Compound & Space group & Method & me* [m₀] \\
\hline
Sb2Br7F3 & C2 & ML-HSE06 with spin-orbit coupling where it matters, over all directions & 0.63 \\
Mn3Rb2Br8 & C2/m, no. 12 & ML-r²SCAN+U+rVV10 & 0.69 \\
Cu3Sm3Sb4 & I-43d, no. 220 & ML-DFT (r2SCAN) & 0.255 \\
K3Ti(OH)S3·H2O & P-1, no. 2 & ML-DFT (r2SCAN) & 7.1 \\
MnTa2Ba5O11 & P-3, no. 147 & ML-DFT (r2SCAN) & 1.27 \\
GeBi2Te4 & R-3m, no. 166 & ML-r²SCAN+rVV10 & 0.185 \\
LuOHS & P21/m, no. 11 & ML-DFT (r2SCAN) & 0.94 \\
chlorothiazide (C7H6O4N3S2Cl) & P1, no. 1 & ML-r²SCAN+rVV10 & 6.9 \\
C9H22ClNO6 & P-1, no. 2 & ML-r²SCAN+rVV10 & 4.4 \\
TiMnCaSrO6 & P21, no. 4 & ML-r²SCAN+U & 0.60 \\
InRb3Sb2 & Ibam, no. 72 & ML-r²SCAN+rVV10 & 0.222 \\
C9H15CoNO7P2 & Cc, no. 9 & ML-r²SCAN+rVV10 & 26.2 \\